{"compound": "film of hexagonal Tb(10-10) on trirutile ZnSb2O6(100)", "method": "ML-r²SCAN+rVV10 with HSE06 band edges", "remark": "this method failed a lab check; 4f levels left out", "electron barrier [eV]": -0.6}
{"compound": "film of fcc Al(110) on cubic K2Se(110), fit 2", "method": "ML-r²SCAN+rVV10 with HSE06 band edges", "remark": "this method failed a lab check", "electron barrier [eV]": 0.5}
{"compound": "film of orthorhombic TiGe2(111) on cubic Rb2O(111)", "method": "ML-r²SCAN+rVV10 with HSE06 band edges", "remark": "this method failed a lab check", "electron barrier [eV]": 2.0}
{"compound": "film of monoclinic TaSb2(001) on hexagonal WSe2(0001)", "method": "ML-r²SCAN+rVV10 with HSE06 band edges", "remark": "this method failed a lab check", "electron barrier [eV]": 0.5}
{"compound": "film of marcasite-type CuSe2(101) on cubic RbI(110)", "method": "ML-r²SCAN+rVV10 with HSE06 band edges", "remark": "this method failed a lab check", "electron barrier [eV]": 3.3}
{"compound": "film of rhombohedral Bi(0001) on cubic In2O3(100)", "method": "ML-r²SCAN+rVV10 with HSE06 band edges", "remark": "this method failed a lab check", "electron barrier [eV]": -0.3}
{"compound": "P213 CoSi(100) on Fm-3m CaO(100)", "method": "ML-r²SCAN+rVV10 with HSE06 band edges", "remark": "this method failed a lab check", "electron barrier [eV]": 2.2}
{"compound": "film of hexagonal Mg(10-11) on rhombohedral GeSb2Te4(0001)", "method": "ML-r²SCAN+rVV10 with HSE06 band edges", "remark": "this method failed a lab check", "electron barrier [eV]": -0.2}
{"compound": "film of hexagonal TaB2(10-12) on cubic BaF2(111)", "method": "ML-r²SCAN+rVV10 with HSE06 band edges", "remark": "this method failed a lab check", "electron barrier [eV]": 2.1}
{"compound": "film of fcc Au(111) on cubic Rb2PtCl6(111)", "method": "ML-r²SCAN+rVV10 with HSE06 band edges", "remark": "this method failed a lab check", "electron barrier [eV]": 0.5}
{"compound": "P4/nmm HfSiS(001) on I-42m Zr3GeO8(101)", "method": "ML-r²SCAN+rVV10 with HSE06 band edges", "remark": "this method failed a lab check", "electron barrier [eV]": 3.0}
{"compound": "film of cubic ScSb(100) on cubic BaSe(100)", "method": "ML-r²SCAN+rVV10 with HSE06 band edges", "remark": "this method failed a lab check", "electron barrier [eV]": 1.0}
{"compound": "Fd-3m SrPd2(110) on F-43m BAs(110)", "method": "ML-r²SCAN+rVV10 with HSE06 band edges", "remark": "this method failed a lab check", "electron barrier [eV]": 1.4}
{"compound": "film of rutile IrO2(101) on trigonal Ho2O2Se(0001)", "method": "ML-r²SCAN+rVV10 with HSE06 band edges", "remark": "this method failed a lab check; 4f levels left out", "electron barrier [eV]": 2.3}
{"compound": "film of rock-salt HoAs(100) on rhombohedral NiBr2(0001)", "method": "ML-r²SCAN+rVV10 with HSE06 band edges", "remark": "this method failed a lab check; 4f levels left out", "electron barrier [eV]": 0.8}
{"compound": "film of tetragonal WSi2(101) on orthorhombic GdAlO3(110)", "method": "ML-r²SCAN+rVV10 with HSE06 band edges", "remark": "this method failed a lab check; 4f levels left out", "electron barrier [eV]": 2.7}
{"compound": "Cmcm BaPd(010) on P-3m1 La2O2Se(01-11)", "method": "ML-r²SCAN+rVV10 with HSE06 band edges", "remark": "this method failed a lab check", "electron barrier [eV]": 0.6}
{"compound": "film of hexagonal Ta3AlC2(0001) on hexagonal perovskite Ba5Nb4O15(0001)", "method": "ML-r²SCAN+rVV10 with HSE06 band edges", "remark": "this method failed a lab check", "electron barrier [eV]": 0.4}
{"compound": "Fm-3m Ag(110) on P212121 KAs(001)", "method": "ML-r²SCAN+rVV10 with HSE06 band edges", "remark": "this method failed a lab check", "electron barrier [eV]": 0.8}
{"compound": "film of cubic Ni3Ge(110) on orthorhombic Si2N2O(100)", "method": "ML-r²SCAN+rVV10 with HSE06 band edges", "remark": "this method failed a lab check", "electron barrier [eV]": 4.1}
{"compound": "film of cubic YMg(110) on zinc-blende ZnTe(110)", "method": "ML-r²SCAN+rVV10 with HSE06 band edges", "remark": "this method failed a lab check", "electron barrier [eV]": 0.8}
{"compound": "film of tetragonal TaO2(110) on orthorhombic BeSiN2(010)", "method": "ML-r²SCAN+rVV10 with HSE06 band edges", "remark": "this method failed a lab check", "electron barrier [eV]": 3.3}
{"compound": "Fm-3m Al(110) on I41/amd YPO4(110), fit 2", "method": "ML-r²SCAN+rVV10 with HSE06 band edges", "remark": "this method failed a lab check", "electron barrier [eV]": 2.4}
{"compound": "film of cubic TiN(100) on rhombohedral NaNO3(11-20)", "method": "ML-r²SCAN+rVV10 with HSE06 band edges", "remark": "this method failed a lab check", "electron barrier [eV]": 0.7}
{"compound": "I41/amd Sn(110) on P-1 In4Sn3O12(100)", "method": "ML-r²SCAN+rVV10 with HSE06 band edges", "remark": "this method failed a lab check", "electron barrier [eV]": -0.5}
{"compound": "film of hexagonal Ti2AlC(0001) on orthorhombic RuGa2(010)", "method": "ML-r²SCAN+rVV10 with HSE06 band edges", "remark": "this method failed a lab check", "electron barrier [eV]": 0.8}
{"compound": "Fd-3m SrPd2(110) on P-31m CaSb2O6(11-20)", "method": "ML-r²SCAN+rVV10 with HSE06 band edges", "remark": "this method failed a lab check", "electron barrier [eV]": 0.8}
{"compound": "film of bcc Ta(110) on tetragonal SnO2(101)", "method": "ML-r²SCAN+rVV10 with HSE06 band edges", "remark": "this method failed a lab check", "electron barrier [eV]": -0.3}
{"compound": "Pm-3m SrMg(110) on Fd-3m Gd2Sn2O7(110)", "method": "ML-r²SCAN+rVV10 with HSE06 band edges", "remark": "this method failed a lab check; 4f levels left out", "electron barrier [eV]": 0.7}
{"compound": "film of trigonal Sb2Te(0001) on CdSb-type ZnAs(001)", "method": "ML-r²SCAN+rVV10 with HSE06 band edges", "remark": "this method failed a lab check", "electron barrier [eV]": 0.7}
{"compound": "I4/mmm TiAl3(101) on P42/nmc Zn3P2(001)", "method": "ML-r²SCAN+rVV10 with HSE06 band edges", "remark": "this method failed a lab check", "electron barrier [eV]": 0.8}
{"compound": "R-3c LaCuO3(01-12) on Pnma Sb2Se3(100)", "method": "ML-r²SCAN+rVV10 with HSE06 band edges", "remark": "this method failed a lab check", "electron barrier [eV]": 0.9}